# A fitted model's guesses for real and hypothetical materials (not first-principles results)

We ran ML-r²SCAN on InBiTeO6 (space group P-31c) and found that its distance to the next conduction band is 0.88 eV.
We ran ML-r2SCAN+rVV10 on NCl5 (space group C2/m) and found that its distance to the next conduction band is 0.19 eV.
We ran ML-r2SCAN+rVV10 on LuPSe4 (space group P21/c) and found that its distance to the next conduction band is 0.21 eV.
When AgAsF4 (space group I41md) is calculated with ML-r²SCAN, the distance to the next conduction band is 0.34 eV.
We ran ML-r2SCAN+rVV10 on C12H11P5O (space group P21) and found that its distance to the next conduction band is 0.00 eV.
When BiY3Li4O8 (space group R-3m) is calculated with ML-r²SCAN, the distance to the next conduction band is 0.48 eV.
We ran ML-r2SCAN+rVV10 on rubidium cadmium bromide (space group R3m) and found that its distance to the next conduction band is 2.79 eV.
We ran ML-r2SCAN+rVV10 on AuYCl2 (space group F222) and found that its distance to the next conduction band is 0.52 eV.
We ran ML-r²SCAN on half-Heusler IrTaGe and found that its distance to the next conduction band is 1.08 eV.
When Zn2Y4K2TeO14 (space group C2/m) is calculated with ML-r²SCAN, the distance to the next conduction band is 1.13 eV.
When AsAlIr2S6 (space group P21/m) is calculated with ML-r²SCAN, the distance to the next conduction band is 0.14 eV.
When Bi2CaO4 (space group I-43m) is calculated with ML-r²SCAN, the distance to the next conduction band is 0.06 eV.